Output of a DFT surrogate for known or invented materials.

compound & space group & functional & estimated E_gap [eV] \\
\hline
Sc3V3C5 & R3 & ML-DFT (PBEsol) & 0.00 \\
magnesium selenide MgSe₂ & Pa3̄ & ML-rev-vdW-DF2 & 1.60 \\